crystal & functional & interfacial energy [J m⁻²] \\
\hline
Rh$_{2}$Si–aluminum nitride (10-10) interface & ML-r²SCAN & 2.21 \\
thallium–4H-SiC(000-1) interface & ML-r²SCAN & 2.22 \\
Ru$_{2}$Si–indium phosphide (110) interface & ML-r²SCAN & 0.79 \\
zirconium digermanide–cadmium sulfide (0001) interface & ML-r²SCAN & -0.88 \\
titanium digermanide–gallium arsenide (110) interface & ML-r²SCAN & 0.98 \\
ScPd–α-Ga$_{2}$O$_{3}$(0001) interface & ML-r²SCAN & -4.02 \\
CaBi$_{2}$–germanium(110) interface & ML-r²SCAN & 0.19 \\
palladium–silicon(100) interface, with interfacial P & ML-r²SCAN & -3.42 \\
Ru$_{2}$B$_{3}$–CdZnTe$_{2}$(001) interface & ML-r²SCAN & 1.32 \\
iridium oxide–4H-SiC(000-1) interface & ML-r²SCAN & -3.73 \\
ZrPd3 on Si(110) & ML-r²SCAN & 0.69 \\
YAg on InAlP2(001) & ML-r²SCAN & -1.43 \\
lanthanum monotelluride–gallium phosphide (100) interface & ML-r²SCAN & 0.33 \\
TaPd$_{2}$–cadmium sulfide (0001) interface & ML-r²SCAN & 0.66 \\
pentatitanium trisilicide–aluminum nitride (000-1) interface & ML-r²SCAN & 2.38 \\
YCu$_{2}$–cadmium sulfide (0001) interface & ML-r²SCAN & -1.90 \\